Estimated by a model fitted to DFT

B1 MgO, defect pair of substitutional Hf on the Mg site and a H interstitial | surrogate HSE06 hybrid DFT (remark: shallow levels aren't counted) | (3+/+) thermodynamic transition level above the valence band edge 3.43 eV
diamond cubic Si (Fd-3m), defect pair of a substitutional Al impurity and a substitutional Cu impurity | ML-predicted HSE06 hybrid DFT | E_bind (> 0 is attractive) for Al_Si^{-} + Cu_Si^{+} + h⁺ ⇌ (Al_Si-Cu_Si)^{+} 1.2 eV
wurtzite GaN, defect pair of a Be interstitial and a N self-interstitial | ML-predicted HSE06 hybrid DFT | E_bind (> 0 is attractive) for Be_i^{2+} + N_i^{+} ⇌ (Be_i-N_i)^{3+} -0.85 eV
2H-MoS2 (P63/mmc), defect pair of substitutional O on the S site and substitutional Zn on the Mo site | ML-estimated HSE06 hybrid DFT | E_bind (> 0 is attractive) for EF at midgap 0.27 eV
monoclinic HfO2, defect pair of substitutional Ca on the Hf site and a Mn interstitial | ML-HSE06 hybrid DFT (remark: shallow levels aren't counted) | (0/-) thermodynamic transition level above the valence band edge 3.3 eV
A-type La2O3, defect pair of substitutional C on the O site and substitutional Si on the La site | ML-HSE06 hybrid DFT | E_bind (> 0 is attractive) for EF at midgap 1.66 eV
α-quartz SiO2 (P3221), Nb interstitial migration, +2 charge state | ML-HSE06 hybrid DFT | migration barrier 0.63 eV
SiC (F-43m), Bi migration by the vacancy mechanism, 3C, on C's site, paired with a vacancy of C, charge -1 | ML-estimated r2SCAN meta-GGA | migration barrier 5.65 eV
zinc-blende GaAs (F-43m), Ti on Ga's site next to Ti on Ga's site | ML-estimated HSE06 hybrid DFT (remark: shallow levels aren't counted) | (+/0) thermodynamic transition level above the valence band edge 0.59 eV
wurtzite BeO (P63mc), As interstitial migration, +5 charge state | estimated HSE06 hybrid DFT | migration barrier 3.41 eV
sapphire (Al2O3), defect pair of substitutional P on the Al site and substitutional Sn on the Al site | ML-predicted HSE06 hybrid DFT | E_bind (> 0 is attractive) for P_Al^{2+} + Sn_Al^{+} ⇌ (P_Al-Sn_Al)^{3+} -0.76 eV
tetragonal SrTiO3, defect pair of substitutional Y on the Ti site and a vacant Sr site | ML-predicted HSE06 hybrid DFT | E_bind (> 0 is attractive) for Y_Ti^{-} + Va_Sr^{2-} ⇌ (Y_Ti-Va_Sr)^{3-} -0.14 eV
fcc Au (Fm-3m), diffusion of the Se_Au-Va_Au complex | ML-r2SCAN meta-GGA | migration barrier 0.33 eV
beta-Si3N4 (P63/m), Re on Si's site next to interstitial Na | ML-predicted HSE06 hybrid DFT | E_bind (> 0 is attractive) for Re_Si^{0} + Na_i^{+} ⇌ (Re_Si-Na_i)^{+} 0.36 eV
monoclinic Ga2O3, defect pair of substitutional La on the Ga site and substitutional W on the Ga site | ML-predicted HSE06 hybrid DFT (remark: shallow levels aren't counted) | (3+/2+) thermodynamic transition level above the valence band edge 1.84 eV
monoclinic ZrO2 (P21/c), Be on Zr's site next to interstitial Co | ML-estimated HSE06 hybrid DFT | E_bind (> 0 is attractive) for Fermi level at the host's own trapped hole's level 1.09 eV